Surrogate-model predictions for possibly hypothetical materials (not calculations)

Formula	Functional	Remark	Result
junction between In₀.₆₈₇₅Al₀.₂₅Ga₀.₀₆₂₅As and In₀.₃₇₅Al₀.₆₂₅As₀.₈₇₅Sb₀.₁₂₅, (110) orientation, at the in-plane lattice constant of InP	ML-HSE06 + spin-orbit coupling	this method failed a lab check	hole barrier from In₀.₆₈₇₅Al₀.₂₅Ga₀.₀₆₂₅As into In₀.₃₇₅Al₀.₆₂₅As₀.₈₇₅Sb₀.₁₂₅ 0.06 eV
junction between Al₀.₂₅Ga₀.₇₅As₀.₉₃₇₅Sb₀.₀₆₂₅ and GaAs, (110) orientation, at the in-plane lattice constant of GaAs	ML-HSE06 + spin-orbit coupling	this method failed a lab check	hole barrier from Al₀.₂₅Ga₀.₇₅As₀.₉₃₇₅Sb₀.₀₆₂₅ into GaAs -0.02 eV
junction between Al₀.₈₁₂₅In₀.₁₈₇₅Sb and Al₀.₂₅In₀.₇₅As, (001) orientation, at the in-plane lattice constant of GaSb	ML-HSE06 + spin-orbit coupling	this method failed a lab check	hole barrier from In₀.₁₈₇₅Al₀.₈₁₂₅Sb into In₀.₇₅Al₀.₂₅As 0.39 eV
junction between In₀.₄₃₇₅Al₀.₅₆₂₅As₀.₄₃₇₅P₀.₅₆₂₅ and GaSb₀.₁₈₇₅As₀.₈₁₂₅, (110) orientation, at the in-plane lattice constant of InAs	ML-HSE06 + spin-orbit coupling	this method failed a lab check	hole barrier from In₀.₄₃₇₅Al₀.₅₆₂₅As₀.₄₃₇₅P₀.₅₆₂₅ into GaAs₀.₈₁₂₅Sb₀.₁₈₇₅ -0.61 eV